{"formula": "Sn3Pb/a-ZrO2 gate stack", "xc": "ML-DFT (r2SCAN)", "remark": "a learned potential made the glass", "unrelaxed interfacial separation energy per unit area [J/m2]": 0.37}
{"formula": "Bi3Ru on amorphous ZrO2", "xc": "ML-DFT (r2SCAN)", "remark": "a learned potential made the glass", "unrelaxed interfacial separation energy per unit area [J/m2]": 0.12}
{"formula": "Y3Cu/a-ZrO2 gate stack", "xc": "ML-DFT (r2SCAN)", "remark": "a learned potential made the glass", "unrelaxed interfacial separation energy per unit area [J/m2]": 4.54}
{"formula": "crystalline MnRu on amorphous ZrO2 with 4.5 O/nm² between them", "xc": "ML-DFT (r2SCAN)", "remark": "a learned potential made the glass", "unrelaxed interfacial separation energy per unit area [J/m2]": 2.29}
{"formula": "crystalline AgTi on amorphous ZrO2", "xc": "ML-DFT (r2SCAN)", "remark": "a learned potential made the glass", "unrelaxed interfacial separation energy per unit area [J/m2]": 3.15}
{"formula": "crystalline V3HfC4/a-ZrO2 gate stack", "xc": "ML-DFT (r2SCAN)", "remark": "a learned potential made the glass", "unrelaxed interfacial separation energy per unit area [J/m2]": 1.71}
{"formula": "Ta3Ru/a-ZrO2 gate stack", "xc": "ML-DFT (r2SCAN)", "remark": "a learned potential made the glass", "unrelaxed interfacial separation energy per unit area [J/m2]": 3.58}
{"formula": "crystalline HfTiN2 on amorphous Al2O3 with 4.5 O/nm² between them", "xc": "ML-DFT (r2SCAN)", "remark": "a learned potential made the glass", "unrelaxed interfacial separation energy per unit area [J/m2]": 4.41}
{"formula": "Zn3Hf/a-Al2O3 gate stack", "xc": "ML-DFT (r2SCAN)", "remark": "a learned potential made the glass", "unrelaxed interfacial separation energy per unit area [J/m2]": 1.17}
{"formula": "crystalline AgTi/a-Al2O3 gate stack", "xc": "ML-DFT (r2SCAN)", "remark": "a learned potential made the glass", "unrelaxed interfacial separation energy per unit area [J/m2]": 2.37}
{"formula": "Mn3Tl on amorphous Al2O3", "xc": "ML-DFT (r2SCAN)", "remark": "a learned potential made the glass", "unrelaxed interfacial separation energy per unit area [J/m2]": 0.43}
{"formula": "crystalline OsC/a-HfO2 gate stack", "xc": "ML-DFT (r2SCAN)", "remark": "a learned potential made the glass", "unrelaxed interfacial separation energy per unit area [J/m2]": 1.78}
{"formula": "Sb3Zr on amorphous HfSiO4", "xc": "ML-DFT (r2SCAN)", "remark": "a learned potential made the glass", "unrelaxed interfacial separation energy per unit area [J/m2]": 0.38}
{"formula": "PdSi3/a-ZrO2 gate stack", "xc": "ML-DFT (r2SCAN)", "remark": "a learned potential made the glass", "unrelaxed interfacial separation energy per unit area [J/m2]": 2.01}
{"formula": "largely disordered LuV/a-Al2O3 gate stack", "xc": "ML-DFT (r2SCAN)", "remark": "a learned potential made the glass", "unrelaxed interfacial separation energy per unit area [J/m2]": 4.32}
{"formula": "crystalline TiAlN2 on amorphous ZrO2 with 4.5 O/nm² between them", "xc": "ML-DFT (r2SCAN)", "remark": "a learned potential made the glass", "unrelaxed interfacial separation energy per unit area [J/m2]": 5.52}
{"formula": "Ag3Sr/a-SiO2 gate stack", "xc": "ML-DFT (r2SCAN)", "remark": "a learned potential made the glass", "unrelaxed interfacial separation energy per unit area [J/m2]": 1.59}
{"formula": "La3Mg on amorphous ZrO2", "xc": "ML-DFT (r2SCAN)", "remark": "a learned potential made the glass", "unrelaxed interfacial separation energy per unit area [J/m2]": 3.57}
{"formula": "Co3Rh/a-HfSiO4 gate stack", "xc": "ML-DFT (r2SCAN)", "remark": "a learned potential made the glass", "unrelaxed interfacial separation energy per unit area [J/m2]": 1.12}
{"formula": "HfY on amorphous HfO2 with 4.5 O/nm² between them", "xc": "ML-DFT (r2SCAN)", "remark": "a learned potential made the glass", "unrelaxed interfacial separation energy per unit area [J/m2]": 3.75}
{"formula": "crystalline HfNbC2/a-ZrO2 gate stack", "xc": "ML-DFT (r2SCAN)", "remark": "a learned potential made the glass", "unrelaxed interfacial separation energy per unit area [J/m2]": 2.04}
{"formula": "crystalline Nb3TaN4 on amorphous Al2O3 with 2 O/nm² between them", "xc": "ML-DFT (r2SCAN)", "remark": "a learned potential made the glass", "unrelaxed interfacial separation energy per unit area [J/m2]": 3.15}
{"formula": "largely disordered AuRe/a-Al2O3 gate stack", "xc": "ML-DFT (r2SCAN)", "remark": "a learned potential made the glass", "unrelaxed interfacial separation energy per unit area [J/m2]": 0.95}
{"formula": "NiSi3 on amorphous Al2O3 with 2 O/nm² between them", "xc": "ML-DFT (r2SCAN)", "remark": "a learned potential made the glass", "unrelaxed interfacial separation energy per unit area [J/m2]": 2.17}